Surrogate-model predictions

* Pnma NiGe (001)/Pm-3n Nb3Te (100): estimated r²SCAN+rVV10 interfacial work of separation 3.41 J/m2
* P4/mmm FeNi(001) on Pbca HfO2(010): estimated r²SCAN+rVV10 (remark: this method failed a lab check: work of separation) interfacial work of separation 2.3 J/m2
* Cmcm YGe (111)/P42/mnm ZnSb2O6 (101): estimated r²SCAN+rVV10 (remark: this method failed a lab check: work of separation) interfacial work of separation 2.81 J/m2
* P63/mmc Cd(10-10) on C2 Ni5Ge3(100): estimated r²SCAN+rVV10 interfacial work of separation 2.35 J/m2
* I4/mcm Ta5Ge3 (110)/Pm-3n V3Sb (100): estimated r²SCAN+rVV10 interfacial work of separation 4.31 J/m2
* Pbcn Rh2O3 (100)/P21/c TaON (100): estimated r²SCAN+rVV10 interfacial work of separation 3.04 J/m2
* P-3m1 HfTe2 (0001)/Im-3m W (111): estimated r²SCAN+rVV10 interfacial work of separation 1.55 J/m2
* Au (001) bonded to anti-rutile-type Ti2N (111): estimated r²SCAN+rVV10 (remark: this method has passed no lab check, and failed one on pairs that react) interfacial work of separation 2.86 J/m2